Machine-learning estimates for possibly hypothetical materials:

a-Al<sub>2</sub>O<sub>3</sub>/crystalline Co<sub>3</sub>Al interface
functional: ML-r²SCAN
remark: a learned potential made the glass
unrelaxed W<sub>ad</sub>: 1.63 J/m^2

TiAlScSrO6 (space group #14), temperature: 300
functional: ML-r²SCAN
isotopically pure average lattice thermal conductivity at 300 K (r2SCAN, BTE): 3.9 W/m·K